Machine-learning estimates for known or invented materials (not first-principles results):

Formula  Method  Remark  Electron barrier [eV]
Pm-3m TmMg(100) on Fdd2 Ag2O3(010)  ML-r2SCAN+rVV10 with HSE06 band edges  this method failed a lab check; 4f levels left out  0.3